Estimated by a model fitted to DFT

{"formula": "Bi (0001)/Ru (10-10)", "xc": "surrogate r²SCAN+rVV10", "work of separation [J/m²]": 2.23}
{"formula": "Ti6O (0001)/Mo (110)", "xc": "surrogate r²SCAN+rVV10", "work of separation [J/m²]": 5.53}
{"formula": "TaC (100)/Ta5B6 (010)", "xc": "surrogate r²SCAN+rVV10", "work of separation [J/m²]": 5.2}
{"formula": "VRh3 (111)/Sr2Si (100)", "xc": "surrogate r²SCAN+rVV10", "remark": "this method failed a lab check: work of separation", "work of separation [J/m²]": 1.46}
{"formula": "Ni (100)/HfO2 (010) (Pbca)", "xc": "surrogate r²SCAN+rVV10", "remark": "this method failed a lab check: work of separation", "work of separation [J/m²]": 2.02}
{"formula": "F-43m BeTe(110) on Pm-3m KMgF3(110)", "xc": "surrogate r²SCAN+rVV10", "work of separation [J/m²]": 1.08}
{"formula": "MgTiO3 (0001)/AlSb (111)A", "xc": "surrogate r²SCAN+rVV10", "work of separation [J/m²]": 1.21}
{"formula": "Ta (110)/Bi2Se3 (0001)", "xc": "surrogate r²SCAN+rVV10", "remark": "this method failed a lab check: work of separation", "work of separation [J/m²]": 2.81}
{"formula": "AgAlTe2 (103)/RbLaO2 (0001)", "xc": "surrogate r²SCAN+rVV10", "work of separation [J/m²]": 0.36}
{"formula": "P63/mmc CuS(0001) on P-3m1 Co2AlSi2(0001)", "xc": "surrogate r²SCAN+rVV10", "work of separation [J/m²]": 1.88}
{"formula": "HgPo (100)/As (0001)", "xc": "surrogate r²SCAN+rVV10", "work of separation [J/m²]": 0.49}
{"formula": "PrCuS2 (001)/HfS2 (0001)", "xc": "surrogate r²SCAN+rVV10", "work of separation [J/m²]": 0.3}